Formula	Method	Unrelaxed work of separation [J/m²]
NiTe2/single-layer BiOI junction	ML-r²SCAN+rVV10	0.2
Au(110)/single-layer WSe2 junction	ML-r²SCAN+rVV10	0.8
TiN(100)/single-layer WSSe (Se side down) junction	ML-r²SCAN+rVV10	0.6
Ag(110)/single-layer SnSe2 junction	ML-r²SCAN+rVV10	1.1
monolayer ZrNCl on ZrC(100)	ML-r²SCAN+rVV10	0.5
Al(110)/single-layer MoSSe (S side down) junction	ML-r²SCAN+rVV10	0.8
TiN(110)/single-layer PbI2 junction	ML-r²SCAN+rVV10	1.6
monolayer PdS2 on CoSi2(111)	ML-r²SCAN+rVV10	1.1